ML-r²SCAN with HSE06 band edges gives S vacancy in Sc2S5O13 in P-1 (in the growth that favours it most) (remark: further charges may be stable) a formation energy in the +2 charge state with the Fermi level at the valence band maximum of 0.98 eV.